Formula  Symmetry  System  Method  Remark  Result
CdLaScZrO₆  Pc, monoclinic  -  ML-r²SCAN  without LO-TO splitting  highest zone-center phonon 706 cm⁻¹
KReO₄ (potassium perrhenate)  I4₁/amd, tetragonal  (110) face  ML-r²SCAN  -  surface energy 0.18 J/m²
RbCeF5  P4/mmm  -  ML-r²SCAN  -  shear modulus 22.1 GPa
La₄GeP₂  I4̄2d, tetragonal  -  ML-r2SCAN+rVV10, quasi-harmonic to first order  -  mean linear thermal expansion at 300 K by r2SCAN 10.9 10⁻⁶/K
KLiIrF₆  P312, trigonal  -  ML-r²SCAN  -  estimated band gap 0.52 eV
Na2Li3TiN3  Imm2  -  ML-r²SCAN  -  formation energy -0.80 eV per atom
monolayer PdSe2 on NiSi2(111)  -  -  ML-r2SCAN+rVV10 with HSE06 band edges  this method failed a lab check  electron barrier 0.98 eV
HfZrP₄O₁₂F₄  P3̄m1, trigonal  -  ML-HSE06  -  estimated band gap 6.03 eV
LaMgPO  R3̄m, rhombohedral  -  ML-r²SCAN  -  shear modulus 52 GPa
Fe₄Ni₄Sb₃As₃(0001)  R3m, rhombohedral  -  ML-RPBE  -  adsorption energy of H by RPBE 0.01 eV
Mo₁₂CoSi₃  Pmmm, orthorhombic  Si_Mo + Mo_Si antisite pair, charge: 0  ML-r²SCAN  -  energy to exchange two nearby atoms 1.46 eV
ZrRu₆N₅(010)  Cmmm, orthorhombic  -  ML-RPBE  -  adsorption energy of N by RPBE 0.45 eV
MgGeP2  P-4m2  C on P's site  ML-r2SCAN with HSE06 band edges  further charges may be stable  transition level above valence band (0/-1) 0.20 eV
CdFe₂O₄ (cadmium ferrite)  Fd3̄m, cubic  Cd vacancy (Vac_Cd) diffusion, ion charge: 2, path: the easiest  ML-r2SCAN on a learned potential's paths  -  migration barrier 0.61 eV
Fm-3m ZrB12(100) on Pbcn W2C(010)  -  -  ML-r2SCAN+rVV10  this method failed a lab check  work of separation 5.12 J/m²
BaMnAgP  P4/nmm, tetragonal  -  ML-r²SCAN  -  shear modulus 21.9 GPa